Surrogate-model predictions

According to ML-estimated HSE06, a nearest-neighbor pair of Nb on the Hf site and Mo replacing a Hf atom in monoclinic HfO2 in P21/c has a Fermi-level-dependent binding energy at the conduction band's bottom of -0.35 eV. According to ML-HSE06, the 1NN complex of an interstitial N atom with Mg on the Zr sublattice in monoclinic ZrO2 has a stabilization energy of the pair in Mg_Zr(-2) + N_i(+2) → Mg_Zr–N_i(0) of 1.89 eV. At the ML-estimated HSE06 level, N at an interstitial site in the first coordination shell of the S_Si substitutional defect in 3C-SiC shows a pair binding energy (S_Si(+1) + N_i(-1) → S_Si–N_i(0)) of 1.85 eV. At the ML-estimated HSE06 level, the F interstitial immediately neighbouring S at a site normally held by Se in zinc-blende ZnSe in F-43m shows a fixed-charge binding energy for S_Se(0) + F_i(-1) → S_Se–F_i(-1) of 0.16 eV. According to ML-estimated HSE06, a nearest-neighbor pair of Mg in place of one Ti atom and Be at a Ti site in rutile TiO2 has a binding energy (attraction positive) for Be_Ti(0) + Mg_Ti(-2) → Be_Ti–Mg_Ti(-2) of 0.4 eV. At the ML-HSE06 level, the K_i-K_i pair in zinc-blende InP shows a binding energy in the neutral charge state of -0.28 eV. According to ML-HSE06, Mo on the Al site paired with a Ti_Al substitution in wurtzite AlN in P63mc has an energy released by the reaction Mo_Al(+1) + Ti_Al(+1) → Mo_Al–Ti_Al(+2) of -0.4 eV. At the estimated HSE06 level, the Se_O substitutional defect in the first coordination shell of Zr at a site normally held by Si in α-quartz SiO2 shows a binding energy when E_F lies at the conduction band's bottom of 1.16 eV. According to ML-estimated HSE06, Al on Zr's site next to interstitial N in Hf0.5Zr0.5O2 in hafnia's polar orthorhombic form, with Hf and Zr in alternate (001) planes has a neutral-state association energy of 2.49 eV. According to ML-HSE06, zinc substituting for molybdenum next to an extra, interstitial hydrogen atom in molybdenite (MoS2) in P63/mmc has a fixed-charge binding energy (q = -2) of 1.36 eV. According to estimated HSE06, a vanadium interstitial neighboring a zinc-for-gallium substitution in β-Ga2O3 has an E_bind (neutral defects, energy cost of separating the pair) of 3.72 eV. At the ML-HSE06 level, a complex of Si substituting for Ga and substitutional Li on the Ga site at nearest-neighbour separation in zinc-blende GaP shows an association energy for Li_Ga(-2) + Si_Ga(+1) → Li_Ga–Si_Ga(-1) of 0.77 eV. At the estimated HSE06 level, the V_N-V_N pair in hexagonal GaN shows a complex binding energy, v_N(+1) + v_N(+1) → v_N–v_N(+2) of -0.23 eV. At the ML-HSE06 level, substitutional Y on the Al site as a nearest neighbour of P on the O sublattice in theta-Al2O3 shows a complex binding energy for total charge +5 of 1.01 eV. At the ML-estimated HSE06 level, an interstitial Mn atom and Mo on the In sublattice on neighbouring sites in bixbyite In2O3 in Ia-3 shows a binding energy (positive if they attract) (Mo_In(+2) + Mn_i(+2) → Mo_In–Mn_i(+4)) of -1.19 eV. At the ML-estimated HSE06 level, a nearest-neighbor pair of interstitial Li and Bi at a Ge site in diamond-cubic Ge shows a binding energy (positive if they attract) (Bi_Ge(+1) + Li_i(+1) + 2 e⁻ → Bi_Ge–Li_i(0)) of 0.06 eV. At the ML-estimated HSE06 level, the As_F-F_i pair in CaF2 in Fm-3m shows a binding energy (positive if they attract) (As_F(+6) + F_i(0) → As_F–F_i(+6)) of 2.39 eV. According to ML-HSE06, Al on Si's site next to Pd on Si's site in diamond cubic Si in Fd-3m has a binding energy for all-neutral constituents of 1.27 eV. According to ML-HSE06, O on Te's site next to interstitial Cu in cubic CdTe has a complex binding energy, O_Te(0) + Cu_i(+1) → O_Te–Cu_i(+1) of 0.14 eV. According to estimated HSE06, Mg on Zn's site next to Se on O's site in wurtzite ZnO in P63mc has a neutral-state association energy of -0.21 eV. According to ML-HSE06, the Lu_La-N_O pair in hexagonal La2O3 has an energy lowering upon pairing, Lu_La(0) + N_O(0) → Lu_La–N_O(0) of 0.04 eV. According to estimated HSE06, the 1NN complex of a single Ag atom replacing Si with one Se atom in place of a host Si atom in zinc-blende SiGe (an ordered alloy) has a binding energy at E_F = the conduction band's bottom of 0.57 eV. At the ML-HSE06 level, a complex of an extra H atom between lattice sites and Ti substituting for Al at nearest-neighbour separation in zinc-blende AlAs in F-43m shows a binding energy of the pair in charge state -1 of 0.34 eV. According to ML-HSE06, the 1NN complex of Sb substituting for W with substitutional Nb on the W site in bulk 2H-WSe2 has an association energy for Nb_W(-1) + Sb_W(-1) → Nb_W–Sb_W(-2) of -0.51 eV.